Machine-learning estimates

With ML-r2SCAN, we obtain for Ti₁₀Ge₃Te₃ [P6̄2m, #189] a Debye temperature of 351 K.